Machine-learning estimates, not calculations

ML-estimated HSE06 gives the Hf monovacancy and N substituting for O on neighbouring sites in monoclinic HfO2 (remark: shallow levels aren't counted) a ε(-3/-5) above the valence band maximum of 3.26 eV.
surrogate HSE06 predicts that a complex of bromine substituting for oxygen and lithium at an aluminum site in alpha-Al2O3 (R-3c) (remark: shallow levels aren't counted) has a ε(0/-1) referenced to the valence band edge of 1.69 eV.
ML-predicted HSE06 predicts that interstitial Ni with the Pd_Si substitutional defect as its nearest neighbour in zinc-blende SiC (remark: shallow levels aren't counted) has a -1/-2 charge-state transition energy above the VBM of 2.18 eV.